Task: estimate the ML-r2SCAN result for Mo3Mn3Cr8 [Pmm2, #25].
Answer: longitudinal sound speed 5.73 km/s

Task: estimate the ML-r2SCAN result for Ca4GaAu7 [F-43m, #216].
Answer: longitudinal sound speed 2.98 km/s

Task: estimate the ML-r2SCAN result for MgBeSi2P4 [I-4, #82].
Answer: longitudinal sound speed 8.06 km/s

Task: estimate the ML-r2SCAN result for Y3Ir4Zn4 [I-43m].
Answer: longitudinal sound speed 4.15 km/s

Q: What does ML-r2SCAN give for Sc2CrB6 [Pbam]?
A: The longitudinal sound speed is 10.28 km/s.

Q: What does ML-r2SCAN give for Ba4ScMoIr3O14 [P4/mmm, #123]?
A: The longitudinal sound speed is 6.07 km/s.

Task: estimate the ML-r2SCAN result for Nb2ZnGa2Al3 [P-4m2, #115].
Answer: longitudinal sound speed 6.59 km/s

Task: estimate the ML-r2SCAN result for Cd2ZnCrO6 [Fm-3m].
Answer: longitudinal sound speed 5.91 km/s